Machine-learning estimates, not calculations

## β-Si3N4 (P63/m), La on Si's site next to Mg on Si's site
ML-predicted DFT-HSE06 results
remark: shallow levels aren't counted
transition level below conduction band (+1/0): 5.23 eV